* YCu5 on InGaAs2(001): ML-r2SCAN meta-GGA interface energy per unit area 0.0 J/m^2
* W2B/BP (001) interface: ML-r2SCAN meta-GGA interface energy per unit area 2.2 J/m^2
* TaRu on ZnO(10-10): ML-r2SCAN meta-GGA interface energy per unit area 0.0 J/m^2
* HfRu/BeTe (110) interface: ML-r2SCAN meta-GGA interface energy per unit area 1.1 J/m^2
* Ta2B on CdZnTe2(001): ML-r2SCAN meta-GGA interface energy per unit area 1.4 J/m^2
* Re2P/InGaAs2 (110) interface: ML-r2SCAN meta-GGA interface energy per unit area 1.5 J/m^2
* ScCo/Si (100) interface, with segregated Zn: ML-r2SCAN meta-GGA interface energy per unit area 0.0 J/m^2
* Re/CdZnTe2 (001) interface: ML-r2SCAN meta-GGA interface energy per unit area 1.7 J/m^2
* Pd2Si on ZnSe(110): ML-r2SCAN meta-GGA interface energy per unit area 1.2 J/m^2
* PdCu/AlGaN2 (10-10) interface: ML-r2SCAN meta-GGA interface energy per unit area 1.8 J/m^2
* VAu2/β-Ga2O3 (010) interface: ML-r2SCAN meta-GGA interface energy per unit area 0.9 J/m^2
* Sr/CdZnTe2 (001) interface: ML-r2SCAN meta-GGA interface energy per unit area -3.9 J/m^2
* NiAl/Ge (111) interface: ML-r2SCAN meta-GGA interface energy per unit area 1.1 J/m^2
* Pd5B2/BeTe (001) interface: ML-r2SCAN meta-GGA interface energy per unit area 0.8 J/m^2
* V2Ga5 on AlGaAs2(001): ML-r2SCAN meta-GGA interface energy per unit area 1.1 J/m^2
* ScIr2/GaN (000-1) interface: ML-r2SCAN meta-GGA interface energy per unit area 0.9 J/m^2
* Lu5Si3/Cd2SeTe (001) interface: ML-r2SCAN meta-GGA interface energy per unit area -0.9 J/m^2
* FeSn on AlGaN2(0001): ML-r2SCAN meta-GGA interface energy per unit area 1.8 J/m^2
* ScZn on InGaAs2(001): ML-r2SCAN meta-GGA interface energy per unit area -0.8 J/m^2
* YIr on c-BN(110): ML-r2SCAN meta-GGA interface energy per unit area 2.8 J/m^2
* Zr5Si3/AlGaAs2 (001) interface: ML-r2SCAN meta-GGA interface energy per unit area 0.2 J/m^2
* Rh2Ge/SiGe (100) interface: ML-r2SCAN meta-GGA interface energy per unit area -0.1 J/m^2
* Hf on SiGe(110): ML-r2SCAN meta-GGA interface energy per unit area -0.8 J/m^2
* MgGa2/AlN (10-10) interface: ML-r2SCAN meta-GGA interface energy per unit area 1.7 J/m^2